C₁₃H₉Fe₂TaO₆S in P1̄ | ML-r²SCAN+rVV10 shifted to the HSE06 gap | Abbe number 14.8
MgVCl₄ in P2/m | ML-r²SCAN+U shifted to the HSE06 gap | Abbe number 48.0
BaSnV₂O₈ in P3̄m1 | ML-r²SCAN shifted to the HSE06 gap | Abbe number 29.6
HfNCl₇ in C2/m | ML-r²SCAN+rVV10 shifted to the HSE06 gap | Abbe number 24.1